Estimates, from a fitted model

For each compound: ML-estimated band gap E_g [eV]; ML-estimated thermal conductivity [W/(m K)]; ML-estimated highest zone-center phonon frequency [cm⁻¹]; ML-estimated temperature of fusion [K]
Rb3CeI6: 2.7 0.57 140 880
Ga2NiTe4 (P-3m1): 0.58 2.59 250 990
Ba2GaNaO4: 4.5 1.89 660 1800
LaDyP2O8: 8.0 3.86 1100 1800
Li0.3Zn0.5Ge1.5Ga0.7N3: 3.3 12.9 830 1700
Ba2InS5Sm: 2.9 0.91 360 1600
Cs2K0.75Na0.25FeCl6: 2.2 0.91 300 810
Ba0.99Sr0.01ZnF3: 4.9 6.9 430 1200
Mo3TlVCl11 (Pnma): 2.1 1.03 450 690
ScCu3Te3: 0.22 1.39 230 1200
Ag0.935Li0.165Pt0.83Pd0.14Bi0.97S2.96: 1.0 0.52 380 1000
Cu1.84Ni0.16O: 2.4 3.63 620 1500
Cs0.75K0.25YTe3O8 (R-3): 3.5 1.08 790 1200
Gd0.2Y0.8FeO3: 2.1 4.01 670 2000
Rb2AgYI6 (P2_1/c): 3.1 0.337 170 850
Si1.96Ge0.04SeTe3 (Cm): 1.4 2.09 450 720
Rb0.2K0.8SbTe2: 0.67 0.58 170 870
GdMnPS: 0.9 3.00 360 1700
NaBiSeO: 1.1 0.92 450 1100
RbAuBr4O12: 2.8 1.22 880 500
KBeAs: 1.6 10.8 610 1400
EuAg2SnSe4: 1.5 0.53 230 1100
BaMg2Be3Sb4: 0.54 2.64 450 1400
NbTl3S4: 2.2 0.447 410 930